Estimates for ideal, clean interfaces

When cubic PrH2(111) covered by hexagonal YB2(11-20) is calculated with surrogate r2SCAN+rVV10, the work of separation (WoS) is 1.6 J m-2.

We ran surrogate r2SCAN+rVV10 on Cmc21 K2Se3(010) on R-3m NaLuS2(10-14) and found that its work of separation (WoS) is 0.5 J m-2.

We ran surrogate r2SCAN+rVV10 on cubic YNiSb(110) covered by tetragonal PdHg(110) (remark: this method failed a lab check: work of separation) and found that its work of separation (WoS) is 2.05 J m-2.

When tetragonal MoSi2(001) covered by cubic BaNbO3(100) is calculated with surrogate r2SCAN+rVV10, the work of separation (WoS) is 1.86 J m-2.

When I-42d SiO2(100) on I4/mmm Sr4As2O(001) is calculated with surrogate r2SCAN+rVV10, the work of separation (WoS) is 2.02 J m-2.

When orthorhombic CaAg(111) covered by cubic TiRu(110) is calculated with surrogate r2SCAN+rVV10, the work of separation (WoS) is 2.38 J m-2.

When tetragonal Sr2TiO4(110) covered by tetragonal Pt2Si(112) is calculated with surrogate r2SCAN+rVV10 (remark: this method failed a lab check: work of separation), the work of separation (WoS) is 1.17 J m-2.

We ran surrogate r2SCAN+rVV10 on cubic ThN(100) covered by tetragonal BaNb4O6(100) and found that its work of separation (WoS) is 2.28 J m-2.

We ran surrogate r2SCAN+rVV10 on tetragonal Ba2ZrS4(001) covered by cubic GdSb(100) (remark: this method failed a lab check: work of separation) and found that its work of separation (WoS) is 0.91 J m-2.

We ran surrogate r2SCAN+rVV10 on cubic TiIr3(110) covered by hexagonal Be(0001) and found that its work of separation (WoS) is 5.21 J m-2.

When Fm-3m LaBi(100) on I-42m Ag2BaGeS4(001) is calculated with surrogate r2SCAN+rVV10 (remark: this method failed a lab check: work of separation), the work of separation (WoS) is 0.98 J m-2.

When rhombohedral Ni3C(11-23) covered by cubic ThTe(100) is calculated with surrogate r2SCAN+rVV10, the work of separation (WoS) is 4.69 J m-2.